Output of a DFT surrogate for real and hypothetical materials (not calculations):

Sc₄Al₆TlInGa₆ (R3m, rhombohedral)
functional: ML-r2SCAN
least unscreened plasma energy over polarisations: 3.06 eV